intermetallic La3CoGa2 (space group P4/mmm) by ML-r²SCAN -> shear modulus 27.8 GPa
zinc iron silver germanide Zn3Fe9Ag6Ge2 (space group I4mm), (110) facet by ML-r²SCAN -> WF 4.47 eV
amorphous Te-P-Se (18 at.% P and 7 at.% Se, balance Te) by ML-r2SCAN+rVV10 (remark: a learned potential made the glass) -> Young's modulus of elasticity 19.5 GPa
amorphous SiO2/HfO2 with an oxide layer of 75% Ga and 25% U by ML-r²SCAN (remark: a learned potential made the glass; this method failed a lab check; the HfO2 is largely crystalline) -> threshold voltage shift ΔVth 0.070 V